According to ML-r2SCAN, Ca4Sn3Pd2Pt (P4/mmm) has a heat of formation of -0.8 eV/atom. According to ML-PBEsol, monoclinic Ni3Si2U (C2/m, no. 12) has a heat of formation of -0.6 eV/atom. At the ML-r2SCAN+rVV10 level, triclinic Ca2CuMn8Sb24Ta4 (P-1, no. 2) shows a heat of formation of -0.2 eV/atom. At the ML-r2SCAN level, Lu2Ta11C12 (P-1) shows a heat of formation of -0.7 eV/atom.